These calculated values have been blurred a little, so none is exact.

The energy difference ΔE for Si-site substitution in bulk-like Si, measured from the main interface site obtained with approximate r²SCAN for beryllium occupying the silicon site at the interface of GaP grown on (001)-oriented silicon (areal density 1.69 × 10¹⁴ cm⁻²) is about 1.1 eV.
The entry for C in place of Ge or Si at the interface of Ge on Si(110) (1.59×10¹⁴ per cm²) records the approximate r²SCAN energy on the substitutional site in the first atomic layer of Ge relative to the main interface site as about 0.32 eV.
What does approximate HSE06 give for the total energy with the impurity replacing Ge in the first atomic layer of Si₀.₇₅Ge₀.₂₅ minus that with it at the main interface site of Te in place of Ge or Si at the interface of Si0.75Ge0.25 on Si(110) (1.19×10¹⁴ per cm²) (remark: the alloy is an ordered stand-in)? about 0.0 eV.
Next is H as an interstitial at the interface of In0.5Al0.5P on In0.5Ga0.5P(001) (1.55×10¹⁴ per cm²), where approximate r²SCAN puts the energy of the interstitial configuration in the interior of the In₀.₅Ga₀.₅P layer, measured from the primary interface site at -0.01 eV.
Q: What is the approximate HSE06 energy difference ΔE for Ge-site substitution in bulk-like Ge, measured from the main interface site for nitrogen occupying the germanium site at the interface of GaAs grown on (001)-oriented germanium (areal density 1.55 × 10¹⁴ cm⁻²)? A: about 0.41 eV.
The approximate r²SCAN data give the energy at the In site in bulk InP relative to the main interface site for Ga in place of Al or In at the interface of In0.5Al0.5As on InP(001) (1.43×10¹⁴ per cm²) as about 0.05 eV.
Within approximate HSE06, the energy difference ΔE for Ge-site substitution in bulk-like Ge, measured from the main interface site for tellurium occupying Ge or Si lattice sites at the interface of germanium on (110)-oriented silicon (areal density 1.59 × 10¹⁴ cm⁻²) comes to -0.1 eV.
The approximate r²SCAN value of the energy on the substitutional site in the first atomic layer of Ge relative to the main interface site for carbon occupying Ge or Si lattice sites at the interface of germanium on (001)-oriented silicon (areal density 1.69 × 10¹⁴ cm⁻²) is 0.18 eV.
Entry for sulfur occupying Ge or Si lattice sites at the interface of germanium on (110)-oriented silicon (areal density 1.59 × 10¹⁴ cm⁻²): approximate r²SCAN energy change on moving the impurity from the main interface site to a lattice site in the fifth silicon atomic layer = about 0.3 eV.
The energy difference ΔE for Si-site substitution in bulk-like Si, measured from the main interface site obtained with approximate r²SCAN for Si₀.₇₅Ge₀.₂₅ on (110) Si with B substitution for either Ge or Si at the interface (areal density 1.19 × 10¹⁴ cm⁻²) (remark: the alloy is an ordered stand-in) is 0.13 eV.
